Estimated by a model fitted to DFT

* 3C-SiC, substitutional Li on the Si sublattice paired with Sb substituting for C: ML-estimated HSE06 binding energy (attraction positive) for Li_Si(0) + Sb_C(+1) → Li_Si–Sb_C(+1) 2.07 eV
* monoclinic HfO2, Sc on the Hf site paired with a Ta atom occupying a Hf site: ML-estimated HSE06 pair binding energy at total charge 0 0.29 eV
* zinc-blende ZnS in F-43m, O on S's site next to interstitial O: surrogate HSE06 pair binding energy at total charge 0 0.76 eV
* wurtzite GaN, one Hf atom in place of a host Ga atom as a nearest neighbour of Hf substituting for Ga: surrogate HSE06 binding energy (positive if they attract) (between neutral defects) -0.17 eV
* crystalline InGaZnO4, with Ga and Zn ordered in rows, Ti on In's site next to Ti on In's site: surrogate HSE06 complex binding energy, Ti_In(+1) + Ti_In(+1) → Ti_In–Ti_In(+2) -0.19 eV
* wurtzite AlN in P63mc, first-neighbour pair formed by Mo occupying one Al site and Sc substituting for Al: surrogate HSE06 reaction energy gain for Mo_Al(+1) + Sc_Al(0) → Mo_Al–Sc_Al(+1) 0.08 eV
* β-Ga2O3, Ca-on-Ga substitution adjacent to one Na atom in an interstitial position: estimated HSE06 binding energy (positive if they attract) (Ca_Ga(-1) + Na_i(+1) → Ca_Ga–Na_i(0)) 0.58 eV
* zinc-blende GaSb in F-43m, hafnium replacing a gallium atom paired with scandium substituting for gallium: ML-predicted HSE06 binding energy (positive if they attract) (between neutral defects) 0.04 eV
* hexagonal BN, 1NN complex of O at an interstitial site with Zr substituting for B: surrogate HSE06 E_B (neutral) 3.01 eV
* alpha-quartz GeO2, C_Ge-P_Ge pair: estimated HSE06 binding energy (positive if they attract) (C_Ge(+1) + P_Ge(+1) → C_Ge–P_Ge(+2)) -0.18 eV
* α-Al2O3, Ga_O substitutional defect with one Sc atom in place of a host Al atom as its nearest neighbour: ML-estimated HSE06 pair binding energy at total charge -3 0.54 eV
* In0.5Ga0.5As, with In and Ga in alternate (001) planes (the real alloy is mostly random), first-neighbour pair formed by Ca at a site normally held by Ga and Y occupying one In site: ML-predicted HSE06 binding energy at E_F = mid-gap -0.09 eV